These calculated values have been blurred a little, so none is exact

| Formula | Symmetry | Case | Method | Remark | Result |
|---|---|---|---|---|---|
| wurtzite gallium nitride | - | As atom occupying a N lattice site next to a Ca atom occupying a Ga lattice site | approximate hybrid DFT (HSE06) | As_N–Ca_Ga(+4) can rearrange into a lower defect; As_N–Ca_Ga(+4) may not be converged; As_N–Ca_Ga can rearrange into a lower defect; the host may rearrange around As_N–Ca_Ga(+4) | transition level above valence band (+4/+3) -0.15 eV |
| wurtzite aluminum nitride | #186 | Ge atom occupying an Al lattice site | approximate hybrid DFT (HSE06) | - | transition level above valence band (+1/-1) 4.69 eV |
| 4H-SiC | P63mc | vacancy of C next to interstitial H | approximate hybrid DFT (HSE06) | - | transition level above valence band (+3/+1) 0.75 eV |
| polar orthorhombic hafnium oxide | #29 | Ti atom occupying a Hf lattice site next to an Y atom occupying a Hf lattice site | approximate hybrid DFT (HSE06) | - | transition level above valence band (-1/-2) 4.03 eV |
| zinc-blende GaAs | F-43m | Ga on As's site next to N on As's site | approximate hybrid DFT (HSE06) | - | transition level above valence band (+1/0) 0.04 eV |
| hexagonal lanthanum oxide | #164 | Si atom occupying a La lattice site next to a Si atom occupying a La lattice site | approximate hybrid DFT (HSE06) | - | transition level above valence band (+3/+2) 0.24 eV |
| β-Si3N4 | P63/m | B on Si's site next to C on N's site | approximate hybrid DFT (HSE06) | - | transition level above valence band (0/-1) 1.9 eV |
| argutite (germanium dioxide) | - | O vacancy next to H in an interstitial position | approximate hybrid DFT (HSE06) | the atom fills the vacancy | transition level above valence band (+3/+1) 1.9 eV |
| α-tin monoxide | #129 | Ga atom occupying a Sn lattice site next to a Na atom occupying a Sn lattice site | approximate hybrid DFT (HSE06) | - | transition level above valence band (0/-2) -0.01 eV |
| monoclinic zirconia | #14 | O self-interstitial next to the O self-interstitial | approximate hybrid DFT (HSE06) | O_i–O_i(0) is lower with its parts further apart | transition level above valence band (0/-2) 2.55 eV |
| bixbyite indium oxide | - | Si atom occupying an In lattice site next to an In vacancy | approximate hybrid DFT (HSE06) | the host may rearrange around Si_In–v_In(+2); the host may rearrange around Si_In–v_In(+1) | transition level above valence band (+2/+1) 0.17 eV |
| cubic diamond (carbon) | - | Sn-vacancy complex | approximate hybrid DFT (HSE06) | - | transition level above valence band (+1/0) 0.49 eV |